| formula | functional | density [g/cm³] |
|---|---|---|
| Si15Ta11.8Al6.6Ti1.4O50.8N14.3 glass | an ML model of a learned potential | 4.48 |
| amorphous Si59Sr41 oxynitride with 28% N | an ML model of a learned potential | 3.51 |
| amorphous Ge39Si22Se34S5 | an ML model of a learned potential | 3.99 |
| Se-Ge glass (8 at.% Ge, balance Se) | an ML model of a learned potential | 4.02 |
| germanium tantalum aluminum oxide glass (Ge0.48Ta0.43Al0.09O2.17) | an ML model of a learned potential | 4.83 |
| aluminum lanthanum silicon oxide glass (Al0.64La0.26Si0.1O1.55) | an ML model of a learned potential | 3.94 |
| aluminum magnesium silicon strontium oxide glass (Al0.45Mg0.39Si0.08Sr0.08O1.305) | an ML model of a learned potential | 3.01 |
| amorphous Si17Se67S16 | an ML model of a learned potential | 3.24 |
| silicon magnesium scandium oxide glass (Si0.61Mg0.33Sc0.06O1.64) | an ML model of a learned potential | 2.53 |
| Te-Ge-Ga glass (13 at.% Ge and 13 at.% Ga, balance Te) | an ML model of a learned potential | 5.36 |
| amorphous Al67Si29Sc4 oxynitride with 40% N | an ML model of a learned potential | 2.95 |
| aluminum silicon magnesium strontium oxide glass (Al0.47Si0.25Mg0.15Sr0.13O1.485) | an ML model of a learned potential | 2.96 |